Machine-learning estimates, not calculations

{"formula": "ferroelectric orthorhombic HfO2", "case": "Hf-site Zr next to Hf-site Lu", "xc": "ML-hybrid DFT (HSE06)", "remark": "shallow levels aren't counted", "trap depth E_c − E_t (0/1+) [eV]": 5.62}
{"formula": "4H-SiC", "case": "Si-site Mn next to Si-site Lu", "xc": "surrogate hybrid DFT (HSE06)", "remark": "shallow levels aren't counted", "trap level E_t − E_v (1−/0) [eV]": 1.41}
{"formula": "corundum (Al2O3)", "case": "Al-site Na next to O-site C", "xc": "ML-predicted hybrid DFT (HSE06)", "E_bind for C_O[3+] + Na_Al[2−] -> (C_O-Na_Al)[1+] (> 0 is attractive) [eV]": 3.76}